README: all listed values are machine-learned estimates of what the stated method would give and should not be cited as calculations or measurements. Some random noise has been added.

The ML-predicted HSE06 value of the binding energy (drop in energy from two distant neutral defects to one neutral pair) for N at an interstitial site and the O interstitial side by side in SiGe is 1.9 eV.
Note on interstitial Pd at the junction of SrGe and Si(110) (remark: an idealized interface): best-site segregation energy (interface minus semiconductor interior) with ML-predicted r2SCAN is -1.6 eV.
For the vacancy-centred Sb2V cluster in silicon after capturing interstitial Fe (remark: all defects neutral), the interstitial trapping energy at the ML-predicted HSE06 level of theory is 2.74 eV.
ML-predicted r2SCAN dopant segregation energy (best interface site relative to the semiconductor interior, negative if the interface is preferred) for an extra B atom between lattice sites at the Gd3Si5/Ge(001) interface (remark: an idealized interface): -3.19 eV.
In the case of the nearest-neighbour configuration of a vacant Mo site and Cr occupying one Mo site in monolayer MoS2, the binding energy (cost of moving the two defects far apart, all species neutral) from ML-predicted HSE06 is 0.48 eV.
The interface segregation energy (lowest-energy interface site minus semiconductor bulk site) obtained with ML-predicted r2SCAN for Nb at an interstitial site placed at the V3Si (A15)-on-SiGe(001) interface (remark: an idealized interface) is about -2.35 eV.
Next is Mg(0001)/Ti-ended Ti2AlN(0001) (211 MAX structure) with an amount of N equivalent to 0.42 ML between film and substrate (remark: not checked against measurements), where ML-predicted r2SCAN puts the relaxed adhesion energy (work per area to split the interface, minimized over which surface keeps the impurity) at 2.6 J/m².
In this work, the energy of segregation (dopant at the optimal interface site minus dopant in the semiconductor) for substitutional Sb at the interface that Ge(111) forms with Hf5Ge3 (remark: an idealized interface) at the ML-predicted r2SCAN level is -0.7 eV.
The ML-predicted r2SCAN value of the interfacial dopant segregation energy for Al on a host lattice site placed at the CoSi (FeSi type)-on-Si(111) interface (remark: an idealized interface) is -1.43 eV.
Property: relaxed work of separation (cost per unit area of detaching the film, with the impurity on the more favourable face); system: a layer of CoAl(110) on a substrate of B-ended ScB2(0001) (aluminium diboride structure) with B at an areal density of 12.9 nm^-2 sandwiched between them (remark: not checked against measurements); ML-predicted r2SCAN value: 2.9 J/m2.
For a vacant site bordered by one Bi and three P in substitutional positions in silicon, ML-predicted HSE06 gives the total binding energy (energy released on assembling the neutral cluster from isolated neutral defects) as about 7.2 eV.
In the case of a single As atom replacing Si at the interface of Si(001) with an overlayer of Sc (remark: an idealized interface), the segregation energy (minimum dopant energy over interface sites minus its energy within the semiconductor) from ML-predicted r2SCAN is -1.1 eV.
Evaluating the interfacial segregation energy for an extra C atom between lattice sites at the interface of Ge(001) with an overlayer of CaGe (remark: an idealized interface) with ML-predicted r2SCAN gives -1.7 eV.
With the ML-predicted HSE06 functional, the pair binding strength (energy by which the neutral pair lies below its separate neutral constituents) for a complex of a vacancy left by a missing Se atom and an extra Ni atom between lattice sites at nearest-neighbour separation in ZnSe (F-43m) works out to 2.4 eV.
